{"compound": "Na₃Ga(PO₄)₂", "space_group": "C2/m", "method": "ML-r2SCAN", "high-frequency dielectric constant": 2.65}
{"compound": "amorphous 35.1Al₂O₃-33.8SiO₂-31.1SnO₂ (mol%)", "method": "ML-r²SCAN+rVV10", "remark": "a learned potential made the glass", "Young's modulus [GPa]": 121}
{"compound": "RhGe/AlGaAs₂ (001) metal-semiconductor junction", "method": "ML-r2SCAN", "interfacial energy per unit area (γ_int) [J/m2]": 1.00}
{"compound": "Mg₂(PF₄)(FH)·3H₂O", "space_group": "P2₁/c", "method": "ML-r2SCAN", "effective mass of a hole (m*h) [mₑ]": 11.3}
{"compound": "Mg2CdSn4P4WO24", "space_group": "P-1", "method": "ML-r2SCAN", "effective mass of a hole (m*h) [mₑ]": 8.0}
{"compound": "amorphous Si₀.₇₃La₀.₂₁Al₀.₀₆O₀.₃₈₄N₀.₉₈₇", "method": "ML-r²SCAN+rVV10", "remark": "a learned potential made the glass", "Young's modulus [GPa]": 153}
{"compound": "Hf4Cd2Y", "space_group": "Fd-3m", "system": "(331) surface", "method": "ML-r²SCAN+rVV10", "surface energy per unit area [J/m2]": 1.75}
{"compound": "SrZnMnSe3", "space_group": "Cmcm", "method": "ML-HSE06", "high-frequency dielectric constant": 6.21}
{"compound": "Al", "space_group": "Fm-3m", "system": "dilute Ni solute", "method": "ML-r2SCAN", "enthalpy of solution from the pure element [eV]": -0.92}
{"compound": "ScRuAuF₉", "space_group": "P1̄", "method": "ML-HSE06", "predicted VBM–CBM gap [eV]": 2.32}
{"compound": "amorphous SiO₂/HfO₂ gate stack with 75% Na–25% Al oxide dipole layer", "method": "ML-r2SCAN", "remark": "a learned potential made the glass; this method failed a lab check; the HfO2 is largely crystalline", "Vth shift [V]": -1.206}
{"compound": "Mo (110) on a NaTaO₃ (001) substrate", "method": "ML-r²SCAN+rVV10", "remark": "this method failed a lab check", "interfacial cleavage energy [J/m2]": 1.87}
{"compound": "C₁₂H₁₈Au₄Br₄N₄", "space_group": "P1̄", "method": "ML-r²SCAN+rVV10", "modulus of rigidity (G) [GPa]": 5.4}
{"compound": "Li₃CuSe₂", "space_group": "I4₁32", "system": "Zn_Li, in the growth environment that most promotes this defect", "method": "ML-r²SCAN with HSE06 band edges", "remark": "further charges may be stable", "defect formation energy with EF halfway between the VBM and CBM [eV]": 1.25}
{"compound": "VNi₃/Ge (110) metal-semiconductor junction", "method": "ML-r²SCAN with HSE06 band edges", "remark": "this method failed a lab check", "electron barrier height [eV]": 0.53}
{"compound": "Pt₇Cu/Si (100) metal-semiconductor junction", "method": "ML-r2SCAN", "interfacial energy per unit area (γ_int) [J/m2]": -3.19}